A fitted model's guesses for possibly hypothetical materials (not calculations):

We ran ML-r2SCAN+rVV10 and r2SCAN on rhombohedral In7Ga6SbP14 in #146 and found that its highest polar LO phonon frequency is 376 cm^-1. When trigonal CsFe3(SO3)2F6 in #164 is calculated with ML-r2SCAN+U and HSE06, the highest polar LO phonon frequency is 1184 cm^-1. We ran ML-r2SCAN+rVV10 and r2SCAN on trigonal AgGaP2Se6 in #163 and found that its highest polar LO phonon frequency is 449 cm^-1. When Sr5Se4Te in I4/mmm is calculated with ML-r2SCAN and r2SCAN+rVV10, the highest polar LO phonon frequency is 205 cm^-1. When orthorhombic aluminum oxybromide in #59 is calculated with ML-r2SCAN and r2SCAN+rVV10, the highest polar LO phonon frequency is 774 cm^-1. When monoclinic Gd2O2(SO4) in #15 is calculated with ML-r²SCAN, the highest polar LO phonon frequency is 1225 cm^-1. We ran ML-r²SCAN on Sb2O(SO4)2 in P41212 and found that its highest polar LO phonon frequency is 1292 cm^-1. When triclinic MnGaAlTe2S2 in #1 is calculated with ML-r2SCAN and r2SCAN+rVV10, the highest polar LO phonon frequency is 426 cm^-1. We ran ML-r2SCAN and r2SCAN+rVV10 on VH4Rh(CO3)(OH)2 in Pnma and found that its highest polar LO phonon frequency is 3396 cm^-1. When Li3Mg3CuH8Au in Cmmm is calculated with ML-r²SCAN, the highest polar LO phonon frequency is 1659 cm^-1. We ran ML-r2SCAN and r2SCAN+rVV10 on cubic cesium selenide in #225 and found that its highest polar LO phonon frequency is 129 cm^-1. We ran ML-r2SCAN+rVV10 and HSE06 on LiVSi3P2Se15 in C2 and found that its highest polar LO phonon frequency is 516 cm^-1. We ran ML-r²SCAN on CsBSe3 in Cc and found that its highest polar LO phonon frequency is 659 cm^-1. When rhombohedral MnSiS3 in #148 is calculated with ML-r2SCAN+rVV10 and HSE06, the highest polar LO phonon frequency is 579 cm^-1. When Ba5Ca2SiAs3O5 in P21/m is calculated with ML-r2SCAN+U and HSE06, the highest polar LO phonon frequency is 774 cm^-1. When orthorhombic lanthanum oxide in #33 is calculated with ML-r2SCAN+U and HSE06, the highest polar LO phonon frequency is 572 cm^-1. When monoclinic SrScO(TaO4) in #15 is calculated with ML-r²SCAN, the highest polar LO phonon frequency is 842 cm^-1. When tetragonal ZnHfN2 in #141 is calculated with ML-r²SCAN, the highest polar LO phonon frequency is 702 cm^-1. We ran ML-r²SCAN on tetragonal Mg4P2Te in #122 and found that its highest polar LO phonon frequency is 395 cm^-1. When monoclinic NH5VSe2O7 in #11 is calculated with ML-r2SCAN+U and HSE06, the highest polar LO phonon frequency is 3505 cm^-1. We ran ML-r²SCAN on monoclinic barium hexatitanate in #12 and found that its highest polar LO phonon frequency is 882 cm^-1. When monoclinic SrSn(SeO3)2 in #14 is calculated with ML-r2SCAN+U and HSE06, the highest polar LO phonon frequency is 827 cm^-1. We ran ML-r²SCAN on tetragonal BaYAlTe4 in #85 and found that its highest polar LO phonon frequency is 342 cm^-1. When monoclinic calcium orthotellurate in #14 is calculated with ML-r²SCAN, the highest polar LO phonon frequency is 737 cm^-1.